# Machine-learning estimates for known or invented materials (not simulated directly)

crystal & space group & method & −Re(ε)/Im(ε) at a wavelength of 633 nm \\
\hline
Ta3Co9Sn2Mo & C2 & ML-r2SCAN & 0.00 \\